{"compound": "zirconium bismuth phosphide (Zr4BiP3)", "space_group": "P-43m, cubic", "method": "ML-r2SCAN", "G [GPa]": 60}
{"compound": "ThSnNSeCl", "space_group": "P4/nmm, tetragonal", "system": "(100) surface plane", "method": "ML-r2SCAN", "E_surf [J m⁻²]": 0.44}
{"compound": "Ni3AgPd6Au4", "space_group": "P-1", "method": "ML-r2SCAN", "bulk modulus [GPa]": 165}
{"compound": "amorphous Co40Hf32Sr28 oxide", "method": "ML-r²SCAN with HSE06's shift", "remark": "a learned potential made the glass; this method failed a lab check", "predicted band gap energy by the Tauc method [eV]": 4.25}